Properties predicted by machine learning.

formula, symmetry, method, "predicted direct gap E_g,dir with spin-orbit coupling included [eV]"
tetragonal LiInS2 (lithium indium sulfide), "P-4m2, no. 115", ML-GW (G0W0 from HSE06), 3.6
orthorhombic AgSnI3, "Cmc21, no. 36", ML-r2SCAN+rVV10, 1.9
orthorhombic Na5BiSe4, "Pmmn, no. 59", ML-r2SCAN+rVV10, 1.7
monoclinic SrTa2N4, "Cc, no. 9", ML-DFT (r2SCAN), 3.0
monoclinic RhP3O9, "Cc, no. 9", ML-hybrid DFT (HSE06), 4.0
orthorhombic Ti3Sn7O20, "Cmmm, no. 65", ML-DFT (r2SCAN), 2.5
monoclinic TiVCo2Sn2, "Pm, no. 6", ML-hybrid DFT (HSE06), 1.2
orthorhombic BaY2Te4W3Se9, "Cmcm, no. 63", ML-hybrid DFT (HSE06), 1.1
tetragonal K5HCl4, "P4/mmm, no. 123", ML-r2SCAN+rVV10, 4.4
orthorhombic K2Ce2S5, "Cmce, no. 64", ML-hybrid DFT (HSE06), 1.2
orthorhombic Al2GeS4, "Cccm, no. 66", ML-r2SCAN+rVV10, 2.5
rhombohedral Na7In6I20F, "R3, no. 146", ML-r2SCAN+rVV10, 1.7
monoclinic ThZrTl4Br12, "P21/c, no. 14", ML-hybrid DFT (HSE06), 3.4
tetragonal BaBeTe2, "P4/mmm, no. 123", ML-hybrid DFT (HSE06), 1.0
monoclinic CsSb3O6(SO3)2, "C2, no. 5", ML-DFT (r2SCAN), 4.1
trigonal Li2PtF6 (lithium hexafluoroplatinate(IV)), "P-3m1, no. 164", ML-DFT (r2SCAN), 3.0